Pa(SO4)2Br (P-3m1, trigonal) by ML-DFT-HSE06 -> estimated band gap 2.21 eV